Os4NdB4 in P42/n
functional: ML-r2SCAN meta-GGA
interband imaginary permittivity ε″ at 0.5 eV: 34

URb2O4 in I4/mmm
functional: ML-r²SCAN+U
total magnetic moment per atom: 0.00 Bohr magnetons per atom